Rough figures, taken from calculations and perturbed at random

According to approximate HSE, Hf-vacancy-assisted migration of Hf-site Ti in polar orthorhombic hafnia (q = -4) has a migration barrier (along [0 0 1]) of 2.56 eV.